Surrogate-model predictions

NdZn(100) [Pm3̄m] grown on TbMg(110) [Pm3̄m] / ML-estimated r2SCAN+rVV10 / work of separation (WoS) 1.91 J/m²
TiAl(101)/K-ended KMgF₃(001) interface / ML-estimated r2SCAN+rVV10 (remark: this method failed a lab check: a work of adhesion's change between two substrates) / interfacial cleavage energy 0.36 J/m²
PtP₂(110) [Pa3̄] grown on Sr₂Ta₂O₇(010) [Cmcm] / ML-estimated r2SCAN+rVV10 / work of separation (WoS) 0.68 J/m²
Au(100) [Fm3̄m] grown on Ba₃MgNb₂O₉(0001) [P3̄m1] / ML-estimated r2SCAN+rVV10 (remark: this method failed a lab check: work of separation) / work of separation (WoS) 0.9 J/m²
Ir(001)/CoO-ended PtCoO₂(011̄1) interface / ML-estimated r2SCAN+rVV10 (remark: this method has passed no lab check, and failed one on pairs that react) / interfacial cleavage energy 3.07 J/m²
Ca₄P₂O(001) [I4/mmm] grown on SrS₂(001) [I4/mcm] / ML-estimated r2SCAN+rVV10 / work of separation (WoS) 1.08 J/m²
Fm-3m NiSi2(110) on Pm-3m VTc(110) / ML-estimated r2SCAN+rVV10 / work of separation (WoS) 4.27 J/m²
Nb(110) on SrF2(111) (fluorite structure) / ML-estimated r2SCAN+rVV10 (remark: this method failed a lab check: a work of adhesion's change between two substrates) / interfacial cleavage energy 0.59 J/m²
SmRh(110) [Pm3̄m] grown on Ca₂SnO₄(101) [Pbam] / ML-estimated r2SCAN+rVV10 (remark: this method failed a lab check: work of separation) / work of separation (WoS) 1.85 J/m²
SiS₂(010) [Ibam] grown on Pb₂O₃(101̄) [P2₁/c] / ML-estimated r2SCAN+rVV10 / work of separation (WoS) 0.26 J/m²
La(001)/CaF₂(111) interface / ML-estimated r2SCAN+rVV10 (remark: this method failed a lab check: a work of adhesion's change between two substrates) / interfacial cleavage energy 0.52 J/m²
AlInAs₂(001) [P4̄m2] [zincblende (100)] grown on ZrO₂(001) [P4₂/nmc] / ML-estimated r2SCAN+rVV10 / work of separation (WoS) 0.55 J/m²